Estimates, from a fitted model

compound | ML-estimated band gap [eV]
AgAl0.87Ga0.13Te2: 2.1
Pb0.2Sr1.8CuSeO6: 2.6
PdP2S9: 2.0
Bi0.46In1.54Se2.73S0.27: 1.2
Al0.64Ga0.36P: 2.4
LiYbTe2O8: 3.6
CsPbBr2.42Cl0.58: 2.5
AgRhSe2: 0.52